Estimates for ideal, clean interfaces

formula  theory  remark  work of separation W_sep [J/m2]
orthorhombic MoP2(010) on top of hexagonal Dy(0001)  surrogate r2SCAN+rVV10  -  3.33
trigonal PtTe2(0001) on top of tetragonal BaSe3(101)  surrogate r2SCAN+rVV10  this method failed a lab check: work of separation  0.39
hexagonal WC(10-11) on top of tetragonal HfO2(101)  surrogate r2SCAN+rVV10  this method failed a lab check: work of separation  2
cubic SrZrO3(100) on top of cubic PtP2(100)  surrogate r2SCAN+rVV10  -  1.49
tetragonal Sn(100) on top of rhombohedral AgScO2(01-12)  surrogate r2SCAN+rVV10  this method failed a lab check: work of separation  0.74
cubic HfW2(100) on top of cubic HoHg(110)  surrogate r2SCAN+rVV10  -  3.44
Fm-3m ThN(100) on F-43m GaSb(110)  surrogate r2SCAN+rVV10  this method failed a lab check: work of separation  1.46
tetragonal PbTiO3(100) on top of monoclinic BiSe2(100)  surrogate r2SCAN+rVV10  -  0.8
orthorhombic Si2N2O(100) on top of tetragonal FeF2(101)  surrogate r2SCAN+rVV10  -  2.54
orthorhombic MoP2(010) on top of orthorhombic InOF(100)  surrogate r2SCAN+rVV10  this method failed a lab check: work of separation  1.39
cubic Mg2Ge(111) on top of tetragonal Nd2O2Te(103)  surrogate r2SCAN+rVV10  -  0.83
P63/mcm Zr5Al3C(0001) on P63/mmc Ti3AlC2(0001)  surrogate r2SCAN+rVV10  -  3.89